Machine-learning estimates, not calculations

HfO2 (Pca21), As_Hf-N_O complex
functional: ML-estimated HSE06
remark: shallow levels aren't counted
ε(+2/0) referenced to the valence band edge: 1.78 eV